Surrogate-model predictions

Fm-3m Au(111) on Pm-3m TbZn(110) | ML-estimated r2SCAN+rVV10 | interface separation energy 2.83 J/m2
monoclinic Pt₆Si₅(001) on tetragonal CuAu(110) | ML-estimated r2SCAN+rVV10 | interface separation energy 2.86 J/m2
hexagonal Mg(10-11) on η′-Cu₆Sn₅(110) | ML-estimated r2SCAN+rVV10 | interface separation energy 1.77 J/m2
Cmcm TiSi2(010) on Pm-3m CsPbCl3(100) | ML-estimated r2SCAN+rVV10 (remark: this method failed a lab check: work of separation) | interface separation energy 1.17 J/m2
I41md NbP(001) on P4/mmm FePt(101) | ML-estimated r2SCAN+rVV10 | interface separation energy 4.43 J/m2
Pm-3m YPt3(100) on P6422 TaSi2(0001) | ML-estimated r2SCAN+rVV10 | interface separation energy 4.85 J/m2
Chevrel-phase Mo₃Te₄(10-11) on C15 ZrW₂(110) | ML-estimated r2SCAN+rVV10 | interface separation energy 2.52 J/m2
δ-ZnCl₂(010) on orthorhombic Sc₂S₃(001) | ML-estimated r2SCAN+rVV10 | interface separation energy 0.81 J/m2
orthorhombic CaAg(001) on cubic YZn(110) | ML-estimated r2SCAN+rVV10 | interface separation energy 1.66 J/m2
TiAl(101) on N-ended TaN(10−12) (tungsten carbide structure) | ML-estimated r2SCAN+rVV10 (remark: this method has passed no lab check, and failed one on pairs that react) | work of interfacial separation per unit area 3.89 J/m2
orthorhombic LaRh(111) on hexagonal Dy(0001) | ML-estimated r2SCAN+rVV10 | interface separation energy 2.15 J/m2
cubic Dy₂O₃(110) on rhombohedral LaAlO₃(10-14) | ML-estimated r2SCAN+rVV10 | interface separation energy 2.18 J/m2
tetragonal V₅Si₃(100) on orthorhombic Ca₂Ge(100) | ML-estimated r2SCAN+rVV10 (remark: this method failed a lab check: work of separation) | interface separation energy 2.12 J/m2
hexagonal Ti(0001) on cubic Ir(110) | ML-estimated r2SCAN+rVV10 | interface separation energy 6.82 J/m2
NbO(110) with an In(101) overlayer | ML-estimated r2SCAN+rVV10 (remark: this method has passed no lab check, and failed one on pairs that react) | work of interfacial separation per unit area 2.15 J/m2
hexagonal Hf(10-11) on α-Ga(111) | ML-estimated r2SCAN+rVV10 | interface separation energy 3.28 J/m2
CaMoO₄(001) with a TiAl(101) overlayer | ML-estimated r2SCAN+rVV10 (remark: this method failed a lab check: a work of adhesion's change between two substrates) | work of interfacial separation per unit area 2.02 J/m2
Fd-3m PrPt2(100) on Fm-3m Pt(100) | ML-estimated r2SCAN+rVV10 | interface separation energy 4.33 J/m2
monoclinic Al₂O₃(100) on orthorhombic BiInO₃(100) | ML-estimated r2SCAN+rVV10 | interface separation energy 1.03 J/m2
Fm-3m InTe(111) on R-3m Bi(01-15) | ML-estimated r2SCAN+rVV10 | interface separation energy 0.72 J/m2
hexagonal NbB₂(10-11) on rhombohedral MgPSe₃(0001) | ML-estimated r2SCAN+rVV10 (remark: this method failed a lab check: work of separation) | interface separation energy 0.47 J/m2
P63/mmc Ru(10-10) on P4/mmm NbRu(101) | ML-estimated r2SCAN+rVV10 | interface separation energy 5.57 J/m2
WC-type MoP(10-11) on trigonal CaMg₂N₂(0001) | ML-estimated r2SCAN+rVV10 (remark: this method failed a lab check: work of separation) | interface separation energy 1.96 J/m2
tetragonal Bi₂OS₂(001) on orthorhombic Zn₂SnO₄(001) [spinel (100)] | ML-estimated r2SCAN+rVV10 | interface separation energy 0.74 J/m2
HfN(110) with a Tl(0001) overlayer | ML-estimated r2SCAN+rVV10 (remark: this method has passed no lab check, and failed one on pairs that react) | work of interfacial separation per unit area 1.95 J/m2
Fm-3m Pb(110) on Fm-3m BaF2(110) | ML-estimated r2SCAN+rVV10 (remark: this method failed a lab check: work of separation) | interface separation energy 0.28 J/m2
tetragonal WSi₂(001) on hexagonal Ti(10-10) | ML-estimated r2SCAN+rVV10 | interface separation energy 4.76 J/m2
cubic ScSe(100) on tetragonal MnIr(112) | ML-estimated r2SCAN+rVV10 | interface separation energy 2.51 J/m2
hexagonal WN(0001) on orthorhombic MgB₄(100) | ML-estimated r2SCAN+rVV10 (remark: this method failed a lab check: work of separation) | interface separation energy 3.87 J/m2
rhombohedral Bi(01-12) on orthorhombic Pd₇Se₄(110) | ML-estimated r2SCAN+rVV10 | interface separation energy 1.48 J/m2
YPO₄(100) with a Pt₃Sn(111) overlayer | ML-estimated r2SCAN+rVV10 (remark: this method failed a lab check: a work of adhesion's change between two substrates) | work of interfacial separation per unit area 0.73 J/m2
P6222 NbSi2(10-10) on Imma Ca3GeO(121) | ML-estimated r2SCAN+rVV10 (remark: this method failed a lab check: work of separation) | interface separation energy 2.07 J/m2